AgGa$_3$P$_2$Te$_2$ in P$\bar{4}$m2, at 300 K
functional: ML-r²SCAN+rVV10
lattice thermal conductivity κ$_l$ in the c direction: 1.12 W/(m K)